Estimates only: a machine-learned model predicted what each named method would give, and no value below is a calculation or measurement. Some random noise has been added.

The segregation energy (energy change on moving the dopant from inside the semiconductor to its most stable interface site) obtained with ML-r2SCAN for a substitutional Be atom placed at the amorphous Al2Hf2O7-on-Si(001) interface (remark: an idealized interface; a learned potential made the glass) is about -1.5 eV.
With ML-r2SCAN, the interfacial dopant segregation energy for a single B interstitial at the interface between Lu and Si(110) (remark: an idealized interface) is -3.2 eV.
We report the ML-r2SCAN segregation energy (minimum dopant energy over interface sites minus its energy within the semiconductor) for a single Ga atom replacing Ge at the plane of contact between Hf and Ge(001) (remark: an idealized interface) as -0.6 eV.
Within ML-r2SCAN, the segregation energy (negative when the best interface site is more stable than a site inside the semiconductor) for an extra Mo atom between lattice sites at the interface of amorphous Si0.7Ge0.3O2 on Si(001) (remark: an idealized interface; a learned potential made the glass) comes to 0.11 eV.
